Rough figures, taken from calculations and perturbed at random

[approximate DFT-HSE06] ferroelectric orthorhombic hafnia, La dopant on a Hf site adjacent to a Ta dopant on a Hf site (remark: the host may rearrange around La_Hf–Ta_Hf(+2); the host may rearrange around La_Hf(+2)): pair binding energy for Fermi level at the host's own trapped hole's level (positive if bound) = 0.05 eV
[approximate DFT-HSE06] quartz (silicon dioxide) (space group P3_221), Hf dopant on a Si site adjacent to a Cu interstitial defect: pair binding energy for neutral pair from neutral constituents (positive if bound) = 0.85 eV
[approximate DFT-HSE06] wurtzite ZnO (space group P63mc), Na on Zn's site next to a vacancy of Zn (remark: a level of Na_Zn may be missing): pair binding energy for (Na_{Zn}-V_{Zn}) (q = -3) formed from Na_{Zn} (q = -1) + V_{Zn} (q = -2) (positive if bound) = -1.12 eV
[approximate DFT-HSE06] c-indium(III) oxide, In vacancy adjacent to a H interstitial defect (remark: the host may rearrange around v_In–H_i(+2); the host may rearrange around v_In(+1)): pair binding energy for (V_{In}-H_{i}) (q = +2) formed from V_{In} (q = +1) + H_{i} (q = +1) (positive if bound) = 1.12 eV
[approximate DFT-HSE06] m-zirconium dioxide, Ta dopant on a Zr site adjacent to the O vacancy: pair binding energy for (Ta_{Zr}-V_{O}) (q = +2) formed from Ta_{Zr} (q = +1) + V_{O} (q = +1) (positive if bound) = -0.14 eV
[approximate DFT-HSE06] Si2N2O (space group Cmc21), N on O's site next to O on N's site: pair binding energy for neutral pair from neutral constituents (positive if bound) = 3.96 eV
[approximate DFT-HSE06] beta-gallium(III) oxide, Fe dopant on a Ga site adjacent to a Zn dopant on a Ga site: pair binding energy for (Fe_{Ga}-Zn_{Ga}) (q = -1) formed from Fe_{Ga} (q = 0) + Zn_{Ga} (q = -1) (positive if bound) = 0.94 eV
[approximate DFT-HSE06] 3C-silicon carbide, N dopant on a C site adjacent to the Si vacancy (remark: v_Si can rearrange into a lower defect): pair binding energy for (N_{C}-V_{Si}) (q = +1) formed from N_{C} (q = +1) + V_{Si} (q = 0) (positive if bound) = 0.38 eV
[approximate DFT-HSE06] InGaZnO4 (space group P2/m), vacancy of O next to a vacancy of O, an ordered alloy: pair binding energy for (V_{O}-V_{O}) (q = 0) formed from V_{O} (q = 0) + V_{O} (q = 0) (positive if bound) = 0.37 eV
[approximate DFT-HSE06] 2H-molybdenum disulphide (space group P6_3/mmc), Nb dopant on a Mo site adjacent to an O dopant on a S site: pair binding energy for p-type limit, EF = Ev (positive if bound) = 0.33 eV
[approximate DFT-HSE06] c-silicon, substitutional Te adjacent to an O interstitial defect: pair binding energy for (Te_{Si}-O_{i}) (q = 0) formed from Te_{Si} (q = 0) + O_{i} (q = 0) (positive if bound) = 0.32 eV
[approximate DFT-HSE06] zincblende gallium(III) phosphide (space group F-43m), H interstitial defect adjacent to a H interstitial defect: pair binding energy for neutral pair from neutral constituents (positive if bound) = 2.81 eV
[approximate DFT-HSE06] wurtzite AlN (space group P63mc), Ga on Al's site next to Hf on Al's site: pair binding energy for (Ga_{Al}-Hf_{Al}) (q = +1) formed from Ga_{Al} (q = 0) + Hf_{Al} (q = +1) (positive if bound) = 0.32 eV
[approximate DFT-HSE06] bixbyite scandia, F dopant on an O site adjacent to a Si dopant on a Sc site: pair binding energy for (F_{O}-Si_{Sc}) (q = -2) formed from F_{O} (q = -1) + Si_{Sc} (q = -1) (positive if bound) = 0.38 eV
[approximate DFT-HSE06] wurtzite gallium(III) nitride, Be dopant on a Ga site adjacent to a Cd dopant on a Ga site: pair binding energy for (Be_{Ga}-Cd_{Ga}) (q = -1) formed from Be_{Ga} (q = -1) + Cd_{Ga} (q = 0) (positive if bound) = -0.14 eV
[approximate DFT-HSE06] cubic boron nitride, C dopant on a B site adjacent to an O dopant on a N site: pair binding energy for (C_{B}-O_{N}) (q = +2) formed from C_{B} (q = +1) + O_{N} (q = +1) (positive if bound) = -1.34 eV
[approximate DFT-HSE06] tetragonal SrTiO3 (space group I4/mcm), Mg on Ti's site next to Sc on Ti's site (remark: sensitive to the host's soft mode; the perfect host can distort, which the reference lacks; Mg_Ti–Sc_Ti(0) has rearranged away from the named sites; the host may rearrange around Mg_Ti–Sc_Ti(0); the host may rearrange around Mg_Ti(0)): pair binding energy for (Mg_{Ti}-Sc_{Ti}) (q = 0) formed from Mg_{Ti} (q = 0) + Sc_{Ti} (q = -1) + h⁺ (positive if bound) = 0.34 eV
[approximate DFT-HSE06] alpha-aluminum oxide, La dopant on an Al site adjacent to a La dopant on an Al site: pair binding energy for p-type limit, EF = Ev (positive if bound) = -0.13 eV
[approximate DFT-HSE06] hexagonal lanthana (space group P-3m1), Zr dopant on a La site adjacent to the La vacancy (remark: the host may rearrange around Zr_La–v_La(-4); Zr_La–v_La(-4) may not be converged): pair binding energy for (Zr_{La}-V_{La}) (q = -4) formed from Zr_{La} (q = -1) + V_{La} (q = -3) (positive if bound) = 0.17 eV
[approximate DFT-HSE06] rutile stannic oxide, Sn vacancy adjacent to a H interstitial defect (remark: v_Sn–H_i(+1) can rearrange into a lower defect; the host may rearrange around v_Sn–H_i(+1); v_Sn–H_i can rearrange into a lower defect; v_Sn(0) can rearrange into a lower defect; the host may rearrange around v_Sn(0); v_Sn can rearrange into a lower defect): pair binding energy for (V_{Sn}-H_{i}) (q = +1) formed from V_{Sn} (q = 0) + H_{i} (q = +1) (positive if bound) = 1.78 eV
[approximate DFT-HSE06] cubic gallium(III) arsenide, O dopant on an As site adjacent to the As vacancy (remark: the host may rearrange around O_As–v_As(+2); O_As–v_As can rearrange into a lower defect; v_As can rearrange into a lower defect): pair binding energy for (O_{As}-V_{As}) (q = +2) formed from O_{As} (q = +1) + V_{As} (q = +1) (positive if bound) = 0.08 eV
[approximate DFT-HSE06] zincblende SiGe, Ge vacancy adjacent to an O interstitial defect, chemically ordered alloy (remark: v_Ge–O_i(-2) can rearrange into a lower defect; the host may rearrange around v_Ge–O_i(-2); v_Ge–O_i can rearrange into a lower defect; v_Ge(-2) can rearrange into a lower defect): pair binding energy for (V_{Ge}-O_{i}) (q = -2) formed from V_{Ge} (q = -2) + O_{i} (q = 0) (positive if bound) = 2.42 eV
[approximate DFT-HSE06] 2H-tungsten diselenide, Mo dopant on a W site adjacent to a N dopant on a Se site: pair binding energy for (Mo_{W}-N_{Se}) (q = -1) formed from Mo_{W} (q = 0) + N_{Se} (q = -1) (positive if bound) = -0.03 eV
[approximate DFT-HSE06] calcium fluoride (space group Fm-3m), Y dopant on a Ca site adjacent to a H interstitial defect (remark: the host may rearrange around Y_Ca–H_i(-2); the host may rearrange around Y_Ca(-1)): pair binding energy for n-type limit, EF = Ec (positive if bound) = 0.35 eV